Surrogate-model predictions

formula	functional	remark	result
Cr5B3(001) [I4/mcm]/Sr2ZnN2(001) [I4/mmm] interface	ML-estimated r²SCAN+rVV10	this method failed a lab check: work of separation	ideal work of separation (W_sep) 3.27 J m-2
V3B4(001) [Immm]/LiZn(110) [Fd-3m] interface	ML-estimated r²SCAN+rVV10	-	ideal work of separation (W_sep) 2.78 J m-2
Na(110) in contact with Ta-terminated Ta2B(001)	ML-estimated r²SCAN+rVV10	this method has passed no lab check, and failed one on pairs that react	separation work 1.43 J m-2
CaAg(010) [Cmcm]/CoGa(111) [Pm-3m] interface	ML-estimated r²SCAN+rVV10	-	ideal work of separation (W_sep) 2.26 J m-2
VB(001) [Cmcm]/Cu(111) [Fm-3m] interface	ML-estimated r²SCAN+rVV10	-	ideal work of separation (W_sep) 3.72 J m-2
CuAl2(110) [I4/mcm]/Cu(110) [Fm-3m] interface	ML-estimated r²SCAN+rVV10	-	ideal work of separation (W_sep) 3.08 J m-2
CuGaSe2(110) [I-42d]/K2O(110) [Fm-3m] interface	ML-estimated r²SCAN+rVV10	-	ideal work of separation (W_sep) 1.33 J m-2
P-6m2 TaN(10-10) on Immm CsS(011)	ML-estimated r²SCAN+rVV10	this method failed a lab check: work of separation	ideal work of separation (W_sep) 0.45 J m-2